ML-r2SCAN+U predicts that Sr2MnZrO6 (space group No. 14) has a hole density-of-states effective mass of 7.1 m0.
ML-r2SCAN+U predicts that Zr3VF15 (space group No. 2) has a hole density-of-states effective mass of 20.7 m0.
ML-r2SCAN+rVV10 gives Ba5Sn2P6 (space group No. 55) a hole density-of-states effective mass of 1.30 m0.
ML-r²SCAN predicts that La3Sb2AsIrRu2O18 (space group No. 8) has a hole density-of-states effective mass of 6.9 m0.